Rough figures, taken from calculations and perturbed at random.

Our approximate HSE06 estimate of the ε(0/-1) − E$_v$ for a pair made of silicon replacing hafnium and an oxygen vacancy defect ($\mathrm{Si_{Hf}}$–$\mathrm{Vac_{O}}$) in HfO$_2$ (Pca2$_1$, no. 29) is about 3.9 eV.
The table lists the approximate r2SCAN ε(+1/0) − E$_v$ for a pair made of a substitutional aluminum impurity and the chromium interstitial ($\mathrm{Al_{Si}}$–$\mathrm{Cr_{i}}$) in diamond cubic Si (Fd-3m, no. 227) as about -0.88 eV.
For reference, the approximate HSE06 + spin-orbit coupling ΔE$_{seg}$ (bulk reference) for sample 2 of silicon contacted by amorphous Co$_{0.50}$Si$_{0.50}$ with the Si atom at site 1 of plane 1 (adjacent to 1 Co and 3 Si) replaced by P is -1.12 eV.
Approximate r2SCAN+rVV10 with HSE06 band edges predicts the barrier height Φ$_{Bp}$ for a tetragonal NbPd$_3$(001) contact to orthorhombic AgCuS(010) (remark: this method failed a lab check: a barrier's change between two metals on one substrate) to be 1.1 eV.
According to approximate r2SCAN with HSE06 band edges, the barrier height Φ$_{Bp}$ for Si(100) contacted by Ru$_2$Si, with Er segregated at the interface (remark: this method failed its lab check; 4f levels left out) equals about 0.49 eV.
For the segregation energy from bulk Si$_{0.75}$Ge$_{0.25}$ of boron occupying Ge or Si lattice sites at the interface of Si$_{0.75}$Ge$_{0.25}$ on (110)-oriented silicon (0.6×10¹⁴ per cm²) (remark: the alloy is an ordered stand-in), approximate r2SCAN yields 0.1 eV.
Evaluating the segregation energy per defect for a Σ11(113) GB in Cu with interstitial O at site 1 with approximate r2SCAN gives -1.11 eV.
Estimated segregation energy at the most favourable site for vanadium in aluminum at 850 K (approximate r2SCAN): -0.3 eV.
If approximate PBE0 is used for interstitial O in HfO2 (Pca21), the resulting ε(0/-2) − E$_v$ is 2.6 eV.
The predicted upper-bound estimate of the (0 0 1) in-plane migration energy barrier for $\mathrm{Sn_{i}}$ diffusion in ordered crystalline InGaZnO$_4$ (doubly positive) (remark: r2SCAN's barrier changed by -0.48 eV from the smaller supercell to the larger, so it may not be converged in the cell's size; In r2SCAN a form with the displaced host atom further from the guest, or the host further rearranged, lies up to 0.3 eV below the lowest compact form), using approximate r2SCAN, is about 1.59 eV.
For $\mathrm{P_{i}}$ diffusion in α-quartz SiO$_2$ (singly negative), the upper bound to the energy barrier for migration in three dimensions at the approximate r2SCAN level of theory is 1.71 eV.
Result for a pair made of an arsenic-on-gallium antisite defect and the hydrogen interstitial ($\mathrm{As_{Ga}}$–$\mathrm{H_{i}}$) in zinc-blende GaAs, approximate HSE06 level, ε(+1/-1) − E$_v$: about 1.1 eV.
The approximate r2SCAN migration energy along [0 0 1] for $\mathrm{Si_{i}}$ diffusion in β-Ga$_2$O$_3$ (net charge +4) (remark: In r2SCAN a form with the displaced host atom further from the guest, or the host further rearranged, lies up to 0.2 eV below the lowest compact form) is about 0.91 eV.
With the approximate HSE06 functional, the binding energy of the complex for Fermi energy at the conduction band edge (positive if bound) for a pair made of nitrogen replacing oxygen and the hydrogen interstitial ($\mathrm{N_{O}}$–$\mathrm{H_{i}}$) in rutile SnO$_2$ works out to 2.1 eV.
With exchange and correlation described by approximate r2SCAN, the metastable ε(0/-1) − E$_v$ for a pair made of fluorine replacing oxygen and the hydrogen interstitial ($\mathrm{F_{O}}$–$\mathrm{H_{i}}$) in sinoite (Si$_2$N$_2$O) (remark: the host may rearrange around F_O–H_i(0)) is about 5.67 eV.
For the In-on-Al or In-on-Ga substitutional defect at the interface of Al$_{0.25}$Ga$_{0.75}$As on (001) GaAs (0.78×10¹⁴ per cm²), the approximate r2SCAN segregation energy from bulk Al$_{0.25}$Ga$_{0.75}$As is 0.0 eV.
The predicted metastable E$_c$ − ε(-1/-2) for a pair made of magnesium replacing scandium and magnesium replacing scandium ($\mathrm{Mg_{Sc}}$–$\mathrm{Mg_{Sc}}$) in cubic Sc$_2$O$_3$, using approximate HSE06, is about 5.05 eV.
If approximate r2SCAN is used for Sc in place of Al or Ga at the interface of Al0.25Ga0.75As on GaAs(001) (0.78×10¹⁴ per cm²), the resulting segregation energy from bulk GaAs is -0.1 eV.
